TiFe2PdN (P4/mmm)
functional: ML-r2SCAN
K_0: 191 GPa